Machine-learning estimates, not calculations

AlAs (space group F-43m), W migration by the vacancy mechanism, zinc-blende, on Al's site, paired with a vacancy of Al, charge -2 by ML-predicted r2SCAN → migration barrier 2.26 eV
Ga2O3 (space group C2/m), Ta migration by the vacancy mechanism, β-phase, on Ga's site, paired with a vacancy of Ga, charge -1 by estimated HSE06 → migration barrier 2.78 eV
InP (space group F-43m), Ge migration by the interstitial mechanism, zinc-blende, charge +1 by ML-HSE06 → migration barrier 1 eV
zinc-blende ZnTe (space group F-43m), interstitial Au (Au_i) diffusion, charge state +1 by ML-estimated HSE06 → migration barrier 0.38 eV
orthorhombic disilicon dinitride oxide (space group Cmc21), interstitial Mg (Mg_i) diffusion, charge state 0 by ML-estimated HSE06 → migration barrier 0.68 eV
CaF2 (space group Fm-3m), S migration by the vacancy mechanism, fluorite-type, on F's site, paired with a vacancy of F, charge 0 by surrogate HSE06 → migration barrier 1.8 eV
CdTe (space group F-43m), Si migration by the vacancy mechanism, zinc-blende, on Te's site, paired with a vacancy of Te, charge 0 by ML-predicted r2SCAN → migration barrier 1.38 eV
tetragonal tin monoxide (space group P4/nmm), migration of the S_O–V_O pair, charge state 0 by estimated r2SCAN → migration barrier 2 eV
wurtzite gallium nitride (space group P63mc), interstitial Sn (Sn_i) diffusion, charge state 0 by estimated r2SCAN → migration barrier 1.28 eV
WS2 (space group P63/mmc), vanadium migration by the interstitial mechanism, bulk 2H, charge +2 by ML-estimated r2SCAN → migration barrier 1.5 eV
WC-type tantalum nitride (space group P-6m2), migration of the Pt_N–V_N pair by ML-r2SCAN → migration barrier 4.88 eV
zinc-blende ZnSe (space group F-43m), migration of the Mn_Zn–V_Zn pair, charge state -1 by ML-estimated HSE06 → migration barrier 1.4 eV